Estimates, from a fitted model

For each compound: ML-estimated enthalpy of formation [eV per atom]; ML-estimated modulus of compression [GPa]; ML-estimated average atomic volume [Å³]
YGa2FeTe3S3 is -0.94, 40.8, 25
Ni2RuSO7 is -1.37, 101, 11.1
Gd6MnTe3O8 is -3.06, 93, 18.1
SrPtF6 is -2.54, 25.6, 14.3
IrAl3 is -0.70, 150, 15.2
Sr2CaN2 is -0.79, 64, 21
AuFeK2Br7 is -1.08, 16.5, 31
GeO is -1.41, 39.6, 15.0